- Sc9TaZn8Co3 [P1]: ML-r2SCAN compression modulus 90 GPa
- Be2Zn2BN [Pnma]: ML-r2SCAN compression modulus 138 GPa